HfPt3 on AlN(0001) by ML-r2SCAN => energy per unit interface area 2.1 J/m^2
ScNiGa2 in contact with CdSe(0001) by ML-r2SCAN => energy per unit interface area -0.4 J/m^2